| compound | symmetry | case | theory | result |
|---|---|---|---|---|
| C16H15N3O | P-1 | - | ML-r2SCAN with spin–orbit coupling | coefficient α of the linear-in-k spin splitting in the conduction band 0.0000 eV Å |
| beryllium magnesium telluride Be2MgTe3 | Cc | (33-1) slab, from the bulk band edges | ML-HSE | conduction band minimum below the vacuum level 2.96 eV |
| tetragonal InGaAs2 (112) [zincblende (110)]/rhombohedral La2GeI2 (0001) interface | - | - | ML-r2SCAN+rVV10 | shortest distance across the interface 3.58 angstrom |
| B1 HoAs (100)/orthorhombic CaSO4 (001) interface | - | - | ML-r2SCAN+rVV10 | interface dipole barrier 0.53 eV |
| SrLa2Pt2 intermetallic | P4/mbm | - | ML-r²SCAN | predicted E_gap with SO coupling 0.00 eV |
| SiGeN2O8 | C2/m | - | ML-r²SCAN | elastic constant C33 103 GPa |
| CaYAg2Ge2 | P-3m1 | - | ML-r²SCAN | shear-wave speed cs 2.34 km s⁻¹ |
| actinium scandium oxide AcSc3O6 | P2_1/m | at T = 300 K | ML-r²SCAN | median phonon scattering time for heat-carrying modes 9.0 ps |
| silver calcium fluoride Ag6CaF8 | P-31m | - | ML-r2SCAN shifted to the HSE06 gap | birefringence in the long-wavelength limit 0.0097 |
| cobalt zirconium tin carbide CoZrSnC | P-3m1 | - | ML-r²SCAN | 650 nm reflectance 51.2 % |
| Ag8GaAl2 intermetallic | C2/m | - | ML-r²SCAN | interband ε2 at 5 eV 3.47 |
| LaZnIr4 intermetallic | F-43m | - | ML-r²SCAN | interband ε2 at 5 eV 8.7 |